crystal & symmetry & case & theory & IP [eV] \\
\hline
(100)-oriented melilite-type Sr$_2$ZnGe$_2$O$_7$ surface & - & - & ML-r²SCAN & 6.38 \\
(010)-oriented In$_2$Bi$_4$O$_9$ surface & No. 2 & - & ML-r²SCAN & 5.14 \\
(100)-oriented AuAlSnSe$_4$ surface & No. 82 & - & ML-r²SCAN & 5.87 \\
(20$\bar{1}$)-oriented C$_8$H$_4$O$_6$U surface & No. 15 & - & ML-r²SCAN+rVV10 & 7.05 \\
(120)-oriented SrMg$_2$Ga$_2$N$_4$ surface & No. 83 & - & ML-r²SCAN & 3.22 \\
MgMnO(PO$_4$) & No. 9 & (010) facet & ML-r²SCAN & 6.24 \\
(110)-oriented In$_2$TeS$_2$ surface & No. 109 & - & ML-r²SCAN & 5.78 \\
(001)-oriented HgXe$_7$I$_8$F$_{56}$ surface & No. 12 & - & ML-r²SCAN & 8.87 \\